Machine-learning estimates, not calculations

## SiC (P63mc), Mo migration by the interstitial mechanism, 4H, charge +2
estimated HSE06 results
migration barrier: 3.17 eV